Estimated by a model fitted to DFT

## I4/mcm Ir3Si(110) on R-3m CaCN2(01-12)
ML-r2SCAN+rVV10 results
remark: this method failed a lab check: work of separation
work of separation: 1.35 J m-2

## WC-type ZrTe(10-10) on top of tetragonal KN3(112)
ML-r2SCAN+rVV10 results
remark: this method failed a lab check: work of separation
work of separation: 0.27 J m-2

## tetragonal ZnGeAs2(101) on top of orthorhombic KAs(010)
ML-r2SCAN+rVV10 results
work of separation: 0.51 J m-2

## orthorhombic Ru2Si(010) on top of hexagonal WN(0001)
ML-r2SCAN+rVV10 results
work of separation: 5.93 J m-2

## cubic BaNbO3(100) on top of cubic NiAl(111)
ML-r2SCAN+rVV10 results
work of separation: 2.14 J m-2

## orthorhombic ScSi(111) on top of cubic MgPd(111)
ML-r2SCAN+rVV10 results
work of separation: 2.55 J m-2

## I4/mmm Hf3Te2(001) on P6/mmm BaAg5(10-10)
ML-r2SCAN+rVV10 results
work of separation: 0.88 J m-2

## tetragonal SrNb4O6(001) on top of cubic NbC(100)
ML-r2SCAN+rVV10 results
work of separation: 1.25 J m-2